Estimates, from a fitted model

Table. ML-estimated ε_∞.
Rb₀.₈Na₁.₂Se = 3.6
SrNb₂Pb₃S₉ = 9
Ca3NdSi3P7 = 9
cesium magnesium fluoride = 2.1
I2O7 = 3.9
FeInO₂ = 5.7
Cs₂RuF₆ = 2.3
BeGeAs2 = 11
Cu₂PbSnS₄ = 9
Cd₂P = 15
SrLaFe0.4Cr0.6O4 (I4mm) = 4.7
Sr₂Mg₂Fe₁₂O₂₂ = 4.8
HfSe₁.₉₉O₀.₀₁ = 9
Ir0.24Mn0.76O2 (P42/mnm) = 10
KTlCl₂ = 3.2
cubic Al₀.₀₉₆In₀.₀₂₄Ga₀.₃₈Lu₀.₅P (F4̄3m, no. 216) = 9